Approximate values from a learned model for possibly hypothetical materials (not first-principles results).

V2Fe4SrO12 (space group R-3), temperature: 300 K by ML-r2SCAN+U+rVV10 -> lattice thermal conductivity without isotope scattering 2.4 W/mK
YKGeS4 (space group P21) by ML-r²SCAN -> isotropic average of the lattice thermal conductivity tensor at room temperature without isotopic disorder (phonon Boltzmann equation, r2SCAN meta-GGA) 1.1 W/mK
Ga4Al2Sr2Te3S9 (space group R3m), temperature: 300 K by ML-r²SCAN -> lattice thermal conductivity without isotope scattering 1.4 W/mK
TlOI (space group Pmmn), at 300 K by ML-r2SCAN+rVV10 -> lattice thermal conductivity without isotope scattering 1.7 W/mK
Ti3Sc4O12 (space group R-3), temperature: 300 K by ML-r²SCAN -> lattice thermal conductivity without isotope scattering 4 W/mK
ZrBa3O6 (space group R-3), temperature: 300 K by ML-r²SCAN -> lattice thermal conductivity without isotope scattering 2.3 W/mK
TaScO4 (space group Cmmm), temperature: 300 by ML-r2SCAN+rVV10 -> isotropic average of the lattice thermal conductivity tensor at room temperature without isotopic disorder (phonon Boltzmann equation, r2SCAN meta-GGA) 17 W/mK
PdHgP2O7 (space group C2/c) by ML-r²SCAN -> isotropic average of the lattice thermal conductivity tensor at room temperature without isotopic disorder (phonon Boltzmann equation, r2SCAN meta-GGA) 1.5 W/mK
PdBr (space group P21/c), temperature: 300 by ML-r²SCAN -> isotropic average of the lattice thermal conductivity tensor at room temperature without isotopic disorder (phonon Boltzmann equation, r2SCAN meta-GGA) 1.3 W/mK
Cr2SnO8 (space group P2/m), temperature: 300 by ML-r2SCAN+rVV10 -> isotropic average of the lattice thermal conductivity tensor at room temperature without isotopic disorder (phonon Boltzmann equation, r2SCAN meta-GGA) 2.6 W/mK
ZnPO3F (space group P4), temperature: 300 K by ML-r²SCAN -> lattice thermal conductivity without isotope scattering 1.9 W/mK
CdSbAs (space group I212121), temperature: 300 K by ML-r2SCAN+rVV10 -> lattice thermal conductivity without isotope scattering 2.5 W/mK
Tc2InVNa8O14 (space group I41/amd), temperature: 300 by ML-r²SCAN -> isotropic average of the lattice thermal conductivity tensor at room temperature without isotopic disorder (phonon Boltzmann equation, r2SCAN meta-GGA) 2.2 W/mK
Ga7ErBa2Te5Se15 (space group P-1) by ML-r²SCAN -> isotropic average of the lattice thermal conductivity tensor at room temperature without isotopic disorder (phonon Boltzmann equation, r2SCAN meta-GGA) 0.6 W/mK
BeLiAs (space group P63mc), temperature: 300 K by ML-r²SCAN -> lattice thermal conductivity without isotope scattering 11 W/mK
Sc4RaBaO8 (space group C2/c), temperature: 300 by ML-r²SCAN -> isotropic average of the lattice thermal conductivity tensor at room temperature without isotopic disorder (phonon Boltzmann equation, r2SCAN meta-GGA) 2.9 W/mK
BiY3S6 (space group R-3) by ML-r2SCAN+rVV10 -> isotropic average of the lattice thermal conductivity tensor at room temperature without isotopic disorder (phonon Boltzmann equation, r2SCAN meta-GGA) 3.0 W/mK
TiTl2S3 (space group C2/c), temperature: 300 by ML-r2SCAN+rVV10 -> isotropic average of the lattice thermal conductivity tensor at room temperature without isotopic disorder (phonon Boltzmann equation, r2SCAN meta-GGA) 0.6 W/mK
VLaBa4S3F9 (space group P21/c), temperature: 300 K by ML-r²SCAN -> lattice thermal conductivity without isotope scattering 1.2 W/mK
SrAs2S4 (space group P21/m) by ML-r²SCAN -> isotropic average of the lattice thermal conductivity tensor at room temperature without isotopic disorder (phonon Boltzmann equation, r2SCAN meta-GGA) 1.6 W/mK
ordered Mg0.75Hg0.25Te (space group P-43m), temperature: 300 by ML-r2SCAN+rVV10 -> isotropic average of the lattice thermal conductivity tensor at room temperature without isotopic disorder (phonon Boltzmann equation, r2SCAN meta-GGA) 2.3 W/mK
Pd3Zn4Pu3Ba2O18 (space group C2), temperature: 300 K by ML-r2SCAN+U -> lattice thermal conductivity without isotope scattering 4 W/mK
VNaO3 (space group P-1) by ML-r²SCAN -> isotropic average of the lattice thermal conductivity tensor at room temperature without isotopic disorder (phonon Boltzmann equation, r2SCAN meta-GGA) 1.6 W/mK
TmSbO4 (space group P21) by ML-r²SCAN -> isotropic average of the lattice thermal conductivity tensor at room temperature without isotopic disorder (phonon Boltzmann equation, r2SCAN meta-GGA) 6 W/mK
ordered BeSe0.2Te0.8 (space group I-4m2), temperature: 300 by ML-r²SCAN -> isotropic average of the lattice thermal conductivity tensor at room temperature without isotopic disorder (phonon Boltzmann equation, r2SCAN meta-GGA) 63 W/mK
Al2(CN2)3 (space group R-3c) by ML-r²SCAN -> isotropic average of the lattice thermal conductivity tensor at room temperature without isotopic disorder (phonon Boltzmann equation, r2SCAN meta-GGA) 14 W/mK
Ca5GeP2 (space group I-4m2), at 300 K by ML-r²SCAN -> lattice thermal conductivity without isotope scattering 1.8 W/mK
MnLi10O6 (space group Pc), temperature: 300 K by ML-r2SCAN+U -> lattice thermal conductivity without isotope scattering 4 W/mK
BaZnS2O8 (space group R-3), temperature: 300 K by ML-r²SCAN -> lattice thermal conductivity without isotope scattering 2.3 W/mK
C7H7NO5U (space group P-1), temperature: 300 K by ML-r2SCAN+rVV10 -> lattice thermal conductivity without isotope scattering 2.0 W/mK
AuCuSe (space group I41/a), temperature: 300 K by ML-r2SCAN+rVV10 -> lattice thermal conductivity without isotope scattering 0.8 W/mK
NpCu2Tl2S4 (space group C2/m), temperature: 300 K by ML-r2SCAN+rVV10 -> lattice thermal conductivity without isotope scattering 0.8 W/mK